Crystal  Symmetry  Case  Theory  Remark  Result
Ba3NiTa2O9  P-3m1  O vacancy, in the growth that favours it most  ML-r²SCAN with HSE06 band edges  further charges may be stable  formation energy for EF in the middle of the band gap -0.06 eV
cesium aluminum chloride (CsAl2Cl7)  P2_1/c, #14  (0 1 0) facet, from the bulk band edges  ML-r²SCAN+rVV10  -  E_vac − E_VBM 8.07 eV